Estimated by a model fitted to DFT

1. CuAu-I ordered InGaAs₂ in P4̄m2, Al-for-In substitution next to a Fe-for-Ga substitution, atomically ordered alloy: ML-HSE06 hybrid DFT complex binding energy for EF = Ev + Eg/2 (isolated defects minus complex) 0.02 eV
2. polar orthorhombic HfO₂ in Pca2₁, S-for-O substitution next to C at an interstitial site: ML-estimated HSE06 hybrid DFT complex binding energy for S_O⁺² + Cᵢ⁺⁴ -> (S_O-Cᵢ)⁺⁶ (isolated defects minus complex) -0.86 eV
3. β-Ga₂O₃ in C2/m, Cr at an interstitial site next to Fe at an interstitial site: ML-HSE06 hybrid DFT complex binding energy for Crᵢ⁺³ + Feᵢ⁺² -> (Crᵢ-Feᵢ)⁺⁵ (isolated defects minus complex) -1.43 eV
4. diamond cubic Si in Fd-3m, Se on Si's site next to interstitial Co: ML-estimated HSE06 hybrid DFT complex binding energy for Se_Si⁰ + Coᵢ⁺¹ -> (Se_Si-Coᵢ)⁺¹ (isolated defects minus complex) 0.56 eV
5. diamond-cubic Ge in Fd-3m, C on Ge's site next to interstitial Ni: estimated HSE06 hybrid DFT complex binding energy for C_Ge⁰ + Niᵢ⁰ -> (C_Ge-Niᵢ)⁰ (isolated defects minus complex) 0.21 eV
6. 4H-SiC in P63mc, Sc on Si's site next to interstitial O: ML-estimated HSE06 hybrid DFT complex binding energy for neutral defects (isolated defects minus complex) 1.33 eV
7. α-quartz SiO₂ in P3₂21, P-for-Si substitution next to H at an interstitial site: ML-estimated HSE06 hybrid DFT complex binding energy for p-type limit, EF = Ev (isolated defects minus complex) -1.18 eV
8. alpha-Al2O3 in R-3c, Nb on Al's site next to Sn on Al's site: surrogate HSE06 hybrid DFT complex binding energy for p-type limit, EF = Ev (isolated defects minus complex) -0.82 eV
9. beta-Si₃N₄, Al-for-Si substitution next to a Zr-for-Si substitution: estimated HSE06 hybrid DFT complex binding energy for EF = Ev + Eg/2 (isolated defects minus complex) -0.03 eV
10. c-BN, Cu at an interstitial site next to Li at an interstitial site: estimated HSE06 hybrid DFT complex binding energy for Cuᵢ⁺² + Liᵢ⁺¹ -> (Cuᵢ-Liᵢ)⁺³ (isolated defects minus complex) -0.99 eV
11. bixbyite In₂O₃ in Ia3̄, Ba-for-In substitution next to a Ti-for-In substitution: estimated HSE06 hybrid DFT complex binding energy for Ba_In⁻¹ + Ti_In⁺¹ -> (Ba_In-Ti_In)⁰ (isolated defects minus complex) 0.68 eV
12. monoclinic ZrO2 in P21/c, Hf on Zr's site next to Mn on Zr's site: surrogate HSE06 hybrid DFT complex binding energy for Hf_Zr⁰ + Mn_Zr⁻¹ -> (Hf_Zr-Mn_Zr)⁻¹ (isolated defects minus complex) 0.01 eV